Properties predicted by machine learning for materials that may not exist (not first-principles results).

ordered Ba0.8Sr0.2Au(111) in P4/mmm by ML-RPBE -> H adsorption energy (RPBE) -0.1 eV
Sr5Bi2O2 in P4/mmm by ML-r2SCAN+rVV10 -> B0 46 GPa
YB12(111)/SiC(110) [F-43m] stack by ML-r2SCAN+rVV10 (remark: this method failed a lab check) -> work of separation (WoS) 4.3 J/m²
Zn9Si2Te2S7 in F-43m, Zn migration by the interstitial mechanism, charge: 2, path: the easiest by ML-HSE06 on a learned potential's paths -> migration barrier 0.5 eV
Mg2VO5 in C2/c, one vanadium and one magnesium atom with their lattice sites swapped, charge: 0 by ML-r2SCAN+U -> defect formation energy E_form of a closely spaced antisite pair 2.1 eV
crystalline Pb3MoC4 on amorphous HfO2 by ML-r2SCAN (remark: a learned potential made the glass; this method failed a lab check) -> metal gate effective work function 4.2 eV
As–P–Se glass (9 at.% As, 22 at.% P and 69 at.% Se) by ML-HSE06 (remark: a learned potential made the glass) -> predicted Eg excluding tail states 2.2 eV
1L-SnS supported on Ni(111) by ML-r2SCAN+rVV10 with HSE06 band edges (remark: this method failed a lab check) -> n-type Schottky barrier 0.8 eV
Zr3Al2Ni2Sn9 in C2/m by ML-r2SCAN -> B0 91 GPa
Ta-ended TaB2(0001) (aluminium diboride type)–TiAl(101) interface by ML-r2SCAN+rVV10 (remark: this method failed a lab check) -> interfacial cleavage energy 4.6 J/m²
1L-SnS supported on Cu(111) by ML-r2SCAN+rVV10 -> unrelaxed separation energy per unit area 1.0 J/m²
Cs2RbCuBr4 in Fddd by ML-r2SCAN+rVV10 -> predicted electronic band gap 2.6 eV
Ge2OS in P21/m, N on S's site by ML-r2SCAN+rVV10 with HSE06 band edges (remark: further charges may be stable) -> trap level Et − Ev (0/−1) 0.3 eV
Y3PtO6 in R-3 by ML-HSE06 with spin-orbit coupling -> predicted electronic band gap 2.9 eV
La2HfSe5 in Pnma, scandium-for-hafnium substitution (Sc(Hf)), at the chemical potential limit most favorable to the defect by ML-r2SCAN+rVV10 with HSE06 band edges (remark: further charges may be stable) -> formation energy with the Fermi level at midgap 0.0 eV
LiZn2PSe in R3m by ML-r2SCAN+rVV10 -> electron effective mass m* 0.19 mₑ
SnB2O4 in R-3 by ML-r2SCAN -> modulus of rigidity (G) 25 GPa
Ni3Mo on amorphous HfSiO4 by ML-r2SCAN (remark: a learned potential made the glass) -> unrelaxed interfacial separation energy per unit area 1.1 J/m²
crystalline Hf3Al on amorphous SiO2 by ML-r2SCAN (remark: a learned potential made the glass) -> unrelaxed interfacial separation energy per unit area 3.0 J/m²
R-3m NaN3(01-12) on P63/mmc K3Bi(0001) by ML-r2SCAN+rVV10 (remark: this method failed a lab check) -> work of separation (WoS) 0.2 J/m²
La2IrPdSb2O2 in P-4m2 by ML-r2SCAN -> ħω_p 3.4 eV
Ba8Y7Ti9Ga5O44 in P321 by ML-r2SCANh -> predicted electronic band gap 4.3 eV
Fm-3m ZrO2(110) on Fm-3m Rb2O(110) by ML-r2SCAN+rVV10 with HSE06 band edges -> valence band offset of ZrO2 with respect to Rb2O -1.0 eV
K8Ba7Nb8PoO32 in P-1 by ML-r2SCAN -> modulus of rigidity (G) 40 GPa
Ba3Au2Zn3 in Cmcm by ML-PBEsol -> modulus of rigidity (G) 10 GPa
amorphous Ge32Si14Se54 by an ML model of a learned potential -> mass density 4.1 g/cm3
Si6H16ClN in P31c by ML-r2SCAN+rVV10 -> electron effective mass m* 1.1 mₑ
crystalline InN on amorphous Al2O3 with 2 O/nm² between them by ML-r2SCAN (remark: a learned potential made the glass) -> unrelaxed interfacial separation energy per unit area 2.4 J/m²
1L-h-BN supported on Ag(111) by ML-r2SCAN+rVV10 with HSE06 band edges (remark: this method failed a lab check) -> n-type Schottky barrier 2.7 eV
amorphous As45Se51S4 by ML-r2SCAN with HSE06's shift (remark: a learned potential made the glass; this method failed a lab check) -> predicted Tauc gap energy ET 1.5 eV
AgInGeS4 in C2/m by ML-HSE06 -> predicted electronic band gap 2.0 eV
amorphous Hf87Al13 oxynitride with 49% N by ML-r2SCAN+rVV10 (remark: a learned potential made the glass) -> formation energy -2.7 eV per atom